Task: estimate the ML-HSE06 result for C2H7K2NO13V2 (P-1).
Answer: ε_inf 2.6

Q: What does ML-HSE06 give for KNaLaPO5 (P4/nmm)?
A: The ε_inf is 2.8.